ML-r2SCAN meta-GGA gives a (11-20) slab of V-Cu compound V₅Cu₂ (space group P6/mmm) a surface formation energy of 2.44 J m-2.

ML-r2SCAN meta-GGA predicts that a (101) slab of lead copper arsenide (PbCuAs) (space group P4/nmm) has a surface formation energy of 0.36 J m-2.

ML-r2SCAN meta-GGA gives the (321) surface of TiCu4Si3 (space group I4/mcm) a surface formation energy of 1.22 J m-2.

ML-r²SCAN+rVV10 gives a (010) slab of Mg₆Ge₃TeP₂C₄Se₂ (space group P-1) a surface formation energy of 0.78 J m-2.

ML-r2SCAN meta-GGA gives a (11-1) slab of TaSbN (space group C2/m) a surface formation energy of 0.42 J m-2.

ML-r2SCAN meta-GGA predicts that the (010) surface of PbLa7VAl7O24 (space group P1) has a surface formation energy of 1.41 J m-2.

ML-r2SCAN meta-GGA gives a (110) slab of Li-Mn-In compound LiMnIn₆ (space group P4/mmm) a surface formation energy of 0.54 J m-2.

ML-r2SCAN meta-GGA predicts that the (31-1) surface of La2CuMnO6 (space group C2/m) has a surface formation energy of 1.08 J m-2.

ML-r2SCAN meta-GGA gives a (11-23) slab of titanium gallium carbide (Ti₄GaC₂) (space group R-3m) a surface formation energy of 2.03 J m-2.

ML-r2SCAN meta-GGA predicts that a (010) slab of rubidium silver uranium sulfide (RbAgUS₃) (space group Cmcm) has a surface formation energy of 0.34 J m-2.

ML-DFT (PBEsol) predicts that a (0001) slab of Ti-Nb-V-Ir compound TiNbVIr (space group R-3m) has a surface formation energy of 2.85 J m-2.

ML-r2SCAN meta-GGA gives a (01-12) slab of Ba₃AlHfTi₃N₈ (space group R-3m) a surface formation energy of 0.78 J m-2.